Rough figures, taken from calculations and perturbed at random

diamond cubic Si, aluminum replacing a silicon atom next to nitrogen in place of one silicon atom by approximate HSE06 → energy lowering upon pairing, Al_Si(-1) + N_Si(0) → Al_Si–N_Si(-1) 0.84 eV